* MnNbBiPt11Pb in P4/mmm: ML-r2SCAN spin polarisation at Fermi level 9 %
* TePIr2Cl2 in P-1: ML-r2SCAN+rVV10 predicted least direct gap slope with log volume 0.26 eV